Estimated by a model fitted to DFT

ML-estimated r2SCAN+rVV10 gives CrO$_2$(110) on a V$_3$Sn(110) substrate a work of separation of 4.9 J/m².

ML-estimated r2SCAN+rVV10 predicts that PdSi(011) on a ZrSi$_2$(010) substrate has a work of separation of 3.02 J/m².

ML-estimated r2SCAN+rVV10 gives Pm-3m TiIr3(100) on Fd-3m HfW2(111) a work of separation of 6.62 J/m².

ML-estimated r2SCAN+rVV10 predicts that FeNi$_3$(111) on a CuAu$_3$(111) substrate has a work of separation of 3.21 J/m².

ML-estimated r2SCAN+rVV10 predicts that I4/mcm TlInSe2(100) on I4/mmm Na2HgO2(001) has a work of separation of 0.22 J/m².

ML-estimated r2SCAN+rVV10 predicts that hexagonal C(0001) on a PdTe$_2$(0001) substrate has a work of separation of 0.32 J/m².

ML-estimated r2SCAN+rVV10 predicts that Ru(10-11) on a Li(110) substrate has a work of separation of 2.68 J/m².

ML-estimated r2SCAN+rVV10 gives Pd$_7$Se$_2$(001) on an YbIn(100) substrate a work of separation of 3.28 J/m².

ML-estimated r2SCAN+rVV10 gives NbB$_2$(0001) on an Ir(111) substrate a work of separation of 6.25 J/m².

ML-estimated r2SCAN+rVV10 predicts that Rh(111) on a PtSn$_2$(111) substrate has a work of separation of 2.68 J/m².

ML-estimated r2SCAN+rVV10 gives Ni(111) on MgO(001) (remark: this method failed a lab check: a work of adhesion's change between two substrates) a work of separation of 1.12 J/m².

ML-estimated r2SCAN+rVV10 predicts that CaAg(010) on a FeBO$_3$(10-11) substrate (remark: this method failed a lab check: work of separation) has a work of separation of 2.52 J/m².